Estimates, from a fitted model

compound | ML-estimated thermal conductivity λ [W/(m K)]
KY(MoO4)2: 3.06
Sr2.97Sc0.03Al2Si3H0.28O12: 3.36
CeOs4Bi12: 0.98
BPSe4: 3.75
Na3Ti3P4: 3.34
SrFe2Se3: 1.85
CdGa2GeS6: 1.49
SrBa3Ru4O12: 1.59
KPr(WO4)2: 2.54
Li1.94C0.06TiTeO6 [#146]: 3.12
La0.7Pr0.3CrSb3 [#57]: 4.20
Eu5Sm2Sb6: 1.57
Na3Sb2Br3Cl6: 0.501
AsSeBr3F6: 0.86
Ni5P3S: 12.0
LiBiC4SeCl6: 0.89
P2PdS6: 8.2
YNi0.7Co0.3Bi: 1.92
Ca3GaSb3: 1.48
Cu0.93Zn0.07Cr2Se4: 1.99
CsAlGaNi3Sb5: 15.5
K2HfSeO6: 4.22
Ti4TlSi3 [P21/m]: 10.6
TbRuO: 10.1
Ba4Hf3S10: 1.02
ordered K0.5Li1.5Se: 3.33
YFe4As12: 3.17
PdSi3P4: 9.0
Rb4PbCl6: 0.473
DyMg2Bi9: 7.1
Ca4LaSi2B3O14: 2.89
Zr0.1Ti0.9CoSb: 14.8